{"formula": "triclinic Ho2HgAuSe2S2", "sg": "P-1, triclinic", "xc": "ML-r2SCAN+rVV10", "remark": "4f levels left out", "predicted band gap [eV]": 1.16}